These calculated values have been blurred a little, so none is exact

We ran approximate DFT-HSE06 on the O-Zr pair (Oᵢ–Zr(Hf)) in orthorhombic HfO₂ [Pca2₁] and found that its charge-state transition level (0/2−) referenced to the VBM is 3 eV.